None of the values below was calculated or measured; each is a machine-learned estimate of what the named method would yield. Some random noise has been added.

Modelling a vacancy decorated with two Se and one N on adjacent substitutional sites in diamond cubic elemental silicon with estimated DFT-HSE06, one finds that the cluster binding energy (isolated neutral vacancy and dopants minus the neutral cluster) is about 8.21 eV.
Evaluating the binding energy (positive if they attract) (between neutral defects) for a complex of a Ru substitutional and interstitial Ti in diamond cubic elemental silicon (Fd-3m) with estimated DFT-HSE06 gives about 1.8 eV.
With estimated DFT-HSE06, the capture energy (drop in energy on adding one neutral interstitial to the neutral cluster) for a single lithium interstitial bound to the Al3V complex in diamond-cubic Ge is about 1.0 eV.
The short answer is that the estimated DFT-HSE06 binding energy for neutral defects (isolated defects minus complex) for the S_Ge-Sr_Si complex in zincblende SiGe (ordered alloy) is 2.91 eV.
With exchange and correlation described by estimated DFT-HSE06, the E_bind (neutral pair from neutral constituents, positive means attraction) for phosphorus at a substitutional site adjacent to manganese at a substitutional site in germanium is about 1.7 eV.
The estimated DFT-HSE06 number for the stepwise interstitial binding energy of interstitial aluminum bound to a dopant-vacancy complex of composition Se4V in diamond cubic Si (Fd-3m) (remark: all defects neutral) is 0.9 eV.
Estimated DFT-HSE06 predicts the incremental interstitial binding energy for an extra oxygen atom between lattice sites attached to a complex of one vacancy and two Be on adjoining lattice sites in Ge (remark: all defects neutral) to be 3.1 eV.
